Within ML-r2SCAN, orthorhombic Sc$_3$GaB$_4$ (space group Pmmm, #47) is found to have a reflectance at a wavelength of 550 nm of 43 %. tetragonal MgTi$_2$Co$_2$ (space group P4/mbm, #127) was studied in ML-r2SCAN, where its reflectance at a wavelength of 550 nm equals 55 %.